Formula, Symmetry, System, Method, Remark, Result
Sr5Te4S, Immm, -, ML-HSE, -, predicted band gap 2.43 eV
Li2Fe2Si3O10, P1, -, ML-r²SCAN+U and HSE06, -, electronic permittivity 2.72
CsBrF, I4/mmm, -, ML-r²SCAN and r²SCAN+rVV10, -, electronic permittivity 2.87
(001)-oriented BaAg2S2 surface, Pnma, from the bulk band edges, ML-r²SCAN+rVV10, -, ionization potential 4.39 eV
interface between SiTi and a-HfO2, -, -, ML-r²SCAN, a learned potential made the glass, unrelaxed work of separation 2.26 J/m²
amorphous Ti0.57Zr0.22Al0.21O1.219N0.451, -, -, ML-r²SCAN with HSE06's shift, a learned potential made the glass; this method failed a lab check, predicted Tauc gap 3.34 eV
GaAs0.125P0.875/Al0.8125Ga0.1875As0.25P0.75 on GaP(001), -, -, ML-HSE06 + SOC, this method failed a lab check, hole barrier from the first layer into the second 0.37 eV
"Sr0.5Pb0.5Zr0.75Hf0.25O3/LaScO3 heterostructure, pseudomorphic on BaTiO3(001)", -, -, an ML model of a dielectric-dependent hybrid + SOC, this method failed a lab check, electron barrier from the first layer into the second 1.43 eV
(001)-oriented CaMn2Si2C surface, P4/mmm, -, ML-r²SCAN, -, work function 2.47 eV
GdBa2(SH)7, C2/c, -, ML-r²SCAN, -, predicted band gap 3.16 eV
Li2CoSnSe2S2, P63, -, ML-r²SCAN and HSE06, -, static dielectric constant 7.7
"interface between crystalline TiW and a-HfSiO4, with 7 O/nm² at the interface", -, -, ML-r²SCAN, a learned potential made the glass, unrelaxed work of separation 1.85 J/m²
amorphous Co70Fe14Y8B8 (at.%), -, -, ML-r²SCAN, a learned potential made the glass, formation energy 0.03 eV/atom
HfZr2Sb4, I-42d, -, ML-r²SCAN+rVV10, -, plasma frequency 2.25 eV
(100)-oriented MnFePt4 surface, P4/mmm, -, ML-r²SCAN, -, adsorption energy of NH3 by r2SCAN -0.98 eV
LiZnGaSiP2S2, P-421m, -, ML-r²SCAN, -, mean lattice thermal conductivity with one isotope of each element at 300 K by the Boltzmann equation in r2SCAN 18.2 W/(m K)
"Al0.1875Ga0.8125N/Cd0.25Zn0.75O heterostructure, pseudomorphic on ZnO(0001)", -, -, ML-HSE06 + SOC, this method failed a lab check, hole barrier from the first layer into the second -0.24 eV
amorphous Si52B44Pd4 oxide, -, -, ML-r²SCAN+rVV10, a learned potential made the glass, formation energy -2.74 eV/atom
"Ca3VN3(010)/Cu2O(110) interface, coincidence cell 2", -, -, ML-r²SCAN+rVV10 with HSE06 band edges, -, valence offset (film less substrate) 0.59 eV
KMnF3(100) with a V2AlC(10-10) overlayer, -, -, ML-r²SCAN+rVV10, this method failed a lab check, work of separation 1.02 J/m²
NbPd3(001) contact on CaTiO3(100), -, -, ML-r²SCAN+rVV10 with HSE06 band edges, this method failed a lab check, electron barrier 0.17 eV
Sr2Sc2B4O11, P-1, -, ML-r²SCAN, -, bulk modulus 107 GPa
GdAgW2O8, C2/m, -, ML-r²SCAN, -, mean electron effective mass 2.9 electron masses
Mg2IAuGa, P21/m, -, ML-r²SCAN, -, plasma frequency 3.88 eV
amorphous SiO2–HfO2 dielectric stack incorporating a layer of Mo–Ba–O with cation fractions of 75% Mo and 25% Ba, -, -, ML-r²SCAN, a learned potential made the glass; this method failed a lab check; the HfO2 is largely crystalline, threshold shift -0.675 V
Bi2Te3(0001) with a Fe(110) overlayer, -, -, ML-r²SCAN+rVV10, this method failed a lab check, work of separation 1.66 J/m²
PbNb2O6 (lead metaniobate), R3, -, ML-r²SCAN, without LO-TO splitting, highest zone-center phonon frequency 902 cm⁻¹
CaGa2O4, P21/c, N on O's site, ML-HSE, further charges may be stable, transition level above valence band (0/-1) 2.97 eV
Sr2ZrTlRh, Pm, -, ML-r²SCAN, -, resistivity at 300 K 82 μΩ cm
KAg(NO3)2, P21/c, -, ML-r²SCAN and HSE06, -, static dielectric constant 6.01
NdPtIn, P-62m, -, ML-r²SCAN, -, resistivity at 300 K 59 μΩ cm
Cu3VTe4, P-43m, "N on Te's site, in the growth that favours it most", ML-r²SCAN+rVV10 with HSE06 band edges, further charges may be stable, formation energy with Fermi level in mid gap 2.09 eV